compound, space group, system, theory, remark, result
CuPd(110) bonded to fluorite-type CaF2(111), -, -, ML-r2SCAN+rVV10, this method failed a lab check, work of separation 0.53 J/m²
non-crystalline Si0.7B0.18Al0.12O1.85, -, -, ML-r2SCAN+rVV10, a learned potential made the glass, formation energy -2.91 eV per atom
P-4m2 InGaP2(100) [zincblende (110)] on Fm-3m SnF3(100), -, -, ML-r2SCAN+rVV10 with HSE06 band edges, -, VBO (InGaP2 relative to SnF3) 2.18 eV
Tl2FeBiF6, Fm-3m, -, ML-r2SCAN meta-GGA, -, CBM effective mass 0.67 m_0
Mo with V in solid solution (550 K), -, -, ML-r2SCAN meta-GGA, -, GB segregation free energy -0.02 eV
AgSnTi2S4 (silver tin titanium sulfide), "P-3m1, trigonal", -, ML-r2SCAN meta-GGA, -, E_f -1.09 eV per atom
Ga7BN8, "Cm, monoclinic", silicon atom occupying a gallium lattice site, ML-DD-RSH-CAM, further charges may be stable, trap level E_t − E_v (+/0) 3.87 eV
Zr2N2Cl, P-3m1, (0001) surface, ML-r2SCAN meta-GGA, -, surface energy σ 0.05 J/m²
CdAlCl4 (cadmium aluminum chloride), "P-1, triclinic", -, ML-r2SCAN and r2SCAN+rVV10, -, static ε_r 5.67
amorphous Si48Zr36Li16 oxide, -, -, ML-r2SCAN+rVV10, a learned potential made the glass, formation energy -3.16 eV per atom
MnNbO3 (manganese niobium oxide), "P-1, triclinic", -, ML-r2SCAN+U and HSE06, -, ion-clamped dielectric constant 5.79
non-crystalline Y0.52Nb0.19Al0.18La0.11O1.69, -, -, ML-r2SCAN meta-GGA, a learned potential made the glass, static dielectric constant 19.3
Ba6RhP2I3, "C2/m, monoclinic", -, ML-r2SCAN meta-GGA, -, "κ_L (avg., isotopically pure, 300 K, r2SCAN-BTE) 1.18 W/mK"
Rb3CoCr3S8, R-3m, -, ML-HSE06 hybrid DFT, -, estimated band gap 0.96 eV
stack of two SnP2S6 monolayers, -, -, ML-r2SCAN+rVV10, this method failed a lab check, work of separation 0.245 J/m²
ordered Na1.5Li1.5InF6, "Ia-3d, cubic", -, ML-r2SCAN meta-GGA, -, CBM effective mass 0.65 m_0
Sr5Ca2CdBi7 intermetallic, "C2/m, monoclinic", (20-1) surface plane, ML-r2SCAN+rVV10, -, E_vac − E_F 3.49 eV
Mg3NpN4 (magnesium neptunium nitride), "I4/mmm, tetragonal", -, ML-r2SCAN meta-GGA, -, effective mass (holes) 4.4 m_0
Bi2Ir5CuB2 (bismuth iridium copper boride), "P4/mbm, tetragonal", (111) surface plane, ML-RPBE, -, E_ad of H using RPBE -0.55 eV
CsEr2Ag3Te5, Cmcm, at 300 K, ML-r2SCAN+rVV10, -, κ_L (isotopically pure) 0.69 W/mK
non-crystalline Al0.49Sc0.27Si0.24O1.62, -, -, an ML model of a learned potential, -, density 2.96 g cm⁻³
niobium trisulfide, "P2_1/m, monoclinic", (001) surface plane, ML-r2SCAN+D4, -, ionisation energy 5.12 eV
NaMgAlP2 (sodium magnesium aluminum phosphide), "P2/m, monoclinic", (001) surface plane, ML-r2SCAN meta-GGA, -, surface energy σ 0.47 J/m²
amorphous Ga85Mo15 oxide, -, -, ML-r2SCAN with HSE06's shift, a learned potential made the glass; this method failed a lab check, estimated Tauc gap energy E_T 3.85 eV